Surrogate-model predictions

According to estimated r2SCAN meta-GGA, Pd migration by the interstitial mechanism in SiO2 (space group P3221) (α-quartz, charge +2) has a migration barrier of 0.53 eV. At the ML-predicted HSE06 hybrid DFT level, a Sc_Al-Fe_Al pair in corundum (Al2O3) (remark: shallow levels aren't counted) shows a donor level (+1/0) above E_v of 1.21 eV. At the ML-estimated HSE06 hybrid DFT level, a K_i-C_O pair in monoclinic O2Zr (remark: shallow levels aren't counted) shows a transition level (+3/+1) above E_v of 2.74 eV. At the ML-estimated HSE06 hybrid DFT level, a N_i-Be_Si pair in 4H-CSi (space group #186) shows an association energy for Fermi level at the valence band maximum (> 0 is attractive) of 3.29 eV. At the surrogate HSE06 hybrid DFT level, C on O's site next to interstitial Cr in β-Ga2O3 (space group C2/m) (remark: shallow levels aren't counted) shows a double donor level (+2/+1) above E_v of 2.6 eV. At the ML-predicted HSE06 hybrid DFT level, a Cl_i-W_Al pair in zinc-blende AlAs shows an association energy for (W_Al–Cl_i)^{+2} formed from W_Al^{+1} + Cl_i^{+1} (> 0 is attractive) of 0.53 eV. At the surrogate r2SCAN meta-GGA level, I migration by the vacancy mechanism in TiSi2 (space group Fddd) (C54, on Si's site, paired with a vacancy of Si) shows a migration barrier of 1.28 eV. According to ML-predicted HSE06 hybrid DFT, a H_i-Ag_Hf pair in monoclinic HfO2 (space group #14) has an association energy for (Ag_Hf–H_i)^{-1} formed from Ag_Hf^{-2} + H_i^{+1} (> 0 is attractive) of 1.19 eV. According to ML-predicted HSE06 hybrid DFT, a complex of vanadium in an interstitial position and P replacing N in hexagonal GaN (remark: shallow levels aren't counted) has a triple donor level (+3/+2) above E_v of 1.33 eV. According to ML-predicted r2SCAN meta-GGA, vacancy-mediated I diffusion on the O sublattice in hexagonal La2O3 (+1 charge state) has a migration barrier of 2.8 eV. At the ML-estimated HSE06 hybrid DFT level, interstitial As (As_i) diffusion in β-N4Si3 (+3 charge state) shows a migration barrier of 0.4 eV. At the ML-HSE06 hybrid DFT level, a Si_O-S_O pair in cubic In2O3 shows an association energy for (S_O–Si_O)^{+2} formed from S_O^{0} + Si_O^{+2} (> 0 is attractive) of 1.05 eV.